# A fitted model's guesses for possibly hypothetical materials

amorphous As75Ca19Co6 oxide by ML-r2SCAN+rVV10 (remark: a learned potential made the glass) => Young's modulus 52 GPa